This document contains no calculations or measurements, only machine-learned estimates of what each named method would give. Some random noise has been added.

Note on WS2 (P63/mmc) with substitutional P on the W site sitting right next to the Na interstitial: pair binding strength (energy by which the neutral pair lies below its separate neutral constituents) with estimated HSE06 is 1.36 eV.
For the Si4V cluster in Ge with the Mo_i defect attached, the interstitial detachment energy (cost of moving the added interstitial far from the cluster, all species neutral) expected from estimated HSE06 is 3.8 eV.
Density functional theory with estimated HSE06 puts the capture energy (drop in energy on adding one neutral interstitial to the neutral cluster) for an interstitial Hf atom bound to the Sb4V cluster in Si (Fd-3m) at 1.59 eV.
The estimated HSE06 value of the interstitial binding energy (relative to the existing neutral cluster and a distant neutral interstitial, positive if bound) for the vacancy-centred MgV cluster in Si after capturing one Mn atom in an interstitial position is about 2.2 eV.
Question: For the Cd(0001)-on-rock salt-type ZrC(001) interface carrying Si at a coverage of 0.80 ML (remark: not checked against measurements), what is the interfacial work of separation (both surfaces relaxed, impurity retained by the one that binds it more strongly) in estimated r2SCAN? Answer: about 0.8 J/m2.
As for a defect pair in LaAlO3 with Ni occupying one Al site next to a single Na interstitial, the neutral binding energy (referenced to the two isolated neutral defects, positive if pairing is favoured) with estimated HSE06 comes out at 0.9 eV.
The film-substrate work of separation (including relaxation, with the impurity remaining on the surface where it is more stable) that estimated r2SCAN+rVV10 assigns to aluminium diboride-type ScB2(10-11) covered first with 1.88 ML of C and then with Ca(001) (remark: this method has passed no lab check, and failed one on pairs that react) is 1.90 J/m2.
The entry for the nearest-neighbour pair of W on the Si sublattice and a substitutional Ga atom in Si (Fd-3m) records the estimated HSE06 neutral binding energy (referenced to the two isolated neutral defects, positive if pairing is favoured) as -0.1 eV.
